Estimated by a model fitted to DFT

Compound	System	Method	Result
baddeleyite-type HfO2	(Cu_i + O_i) complex	ML-predicted HSE06	complex binding energy (> 0 is attractive) for neutral pair from neutral constituents 3.91 eV
θ-Al2O3	(Ta_Al + Ti_Al) complex	surrogate HSE06	complex binding energy (> 0 is attractive) for Ta_Al• + Ti_Al× → (Ta_Al–Ti_Al)• 0.45 eV